Estimates for ideal, clean interfaces

rhombohedral YOF (0001) deposited on orthorhombic Ta$_3$N$_5$ (001) by ML-estimated r2SCAN+rVV10 -> work of interfacial separation 0.9 J m⁻²
Im-3m Ta(100) on P-6m2 MoP(0001) by ML-estimated r2SCAN+rVV10 -> work of interfacial separation 5.1 J m⁻²
C2/c Cu6Sn5(100) on Pm-3m Ni3Si(110) by ML-estimated r2SCAN+rVV10 -> work of interfacial separation 3.4 J m⁻²
hexagonal CuScO$_2$ (11-20) deposited on tetragonal Cu$_2$ZnSnSe$_4$ (100) by ML-estimated r2SCAN+rVV10 -> work of interfacial separation 0.6 J m⁻²
cubic Fe (110) deposited on trigonal MgBr$_2$ (0001) by ML-estimated r2SCAN+rVV10 (remark: this method failed a lab check: work of separation) -> work of interfacial separation 0.2 J m⁻²
P6/mmm TiB2(10-12) on Pm-3n Cr3Si(110) by ML-estimated r2SCAN+rVV10 -> work of interfacial separation 5.4 J m⁻²
cubic YSe (100) deposited on orthorhombic KO (010) by ML-estimated r2SCAN+rVV10 (remark: this method failed a lab check: work of separation) -> work of interfacial separation 0.5 J m⁻²
cubic LiZn (100) deposited on tetragonal Ba$_2$Nb$_5$O$_9$ (001) by ML-estimated r2SCAN+rVV10 -> work of interfacial separation 1.7 J m⁻²
tetragonal Sn (110) deposited on cubic SiC$_2$N$_4$ (111) by ML-estimated r2SCAN+rVV10 (remark: this method failed a lab check: work of separation) -> work of interfacial separation 0.7 J m⁻²
orthorhombic PtGe$_2$ (010) deposited on orthorhombic Ta$_5$B$_6$ (111) by ML-estimated r2SCAN+rVV10 -> work of interfacial separation 2.9 J m⁻²
Fm-3m NbN(100) on Cmce BaSiN2(010) by ML-estimated r2SCAN+rVV10 (remark: this method failed a lab check: work of separation) -> work of interfacial separation 0.5 J m⁻²
cubic VIr$_3$ (111) deposited on tetragonal FePt (101) by ML-estimated r2SCAN+rVV10 -> work of interfacial separation 4.9 J m⁻²
P-62m TaN(10-10) on Cmcm CrB(021) by ML-estimated r2SCAN+rVV10 -> work of interfacial separation 5.3 J m⁻²
hexagonal SrPd$_5$ (10-10) deposited on cubic ZrB$_{12}$ (110) by ML-estimated r2SCAN+rVV10 -> work of interfacial separation 3.7 J m⁻²
tetragonal In (101) deposited on cubic TiNiSn (110) by ML-estimated r2SCAN+rVV10 (remark: this method failed a lab check: work of separation) -> work of interfacial separation 2 J m⁻²
cubic Ta (111) deposited on tetragonal SrNb$_4$O$_6$ (001) by ML-estimated r2SCAN+rVV10 -> work of interfacial separation 2.4 J m⁻²
rhombohedral SrZrN$_2$ (10-14) deposited on orthorhombic SrGd$_2$O$_4$ (001) by ML-estimated r2SCAN+rVV10 -> work of interfacial separation 1.2 J m⁻²
cubic Cu (111) deposited on orthorhombic LaAsTe (001) by ML-estimated r2SCAN+rVV10 (remark: this method failed a lab check: work of separation) -> work of interfacial separation 1.5 J m⁻²
Os (0001) coating on Ta$_2$Si (101) (CuAl2 type) by ML-estimated r2SCAN+rVV10 (remark: this method has passed no lab check, and failed one on pairs that react) -> work of separation (WoS) 5.4 J m⁻²
Ce (001) coating on Li$_2$O (111) (antifluorite type) by ML-estimated r2SCAN+rVV10 (remark: this method failed a lab check: a work of adhesion's change between two substrates) -> work of separation (WoS) 0.7 J m⁻²
hexagonal Y$_5$Ge$_3$ (10-10) deposited on TaN (11-20) [P-62m] by ML-estimated r2SCAN+rVV10 -> work of interfacial separation 3.2 J m⁻²
cubic Nb$_3$Ge (100) deposited on hexagonal Ti$_2$GaN (0001) by ML-estimated r2SCAN+rVV10 -> work of interfacial separation 4.4 J m⁻²
cubic Nb (100) deposited on rhombohedral InF$_3$ (11-20) by ML-estimated r2SCAN+rVV10 (remark: this method failed a lab check: work of separation) -> work of interfacial separation 2.8 J m⁻²
Pm-3m FeNi3(100) on I4/mmm In(110) by ML-estimated r2SCAN+rVV10 -> work of interfacial separation 2.6 J m⁻²